Machine-learning estimates, not calculations

Within estimated r2SCAN+rVV10, P63/mmc Cd(0001) on P4132 Ta3Al2C(100) is found to have a W$_{sep}$ of 2.27 J/m2.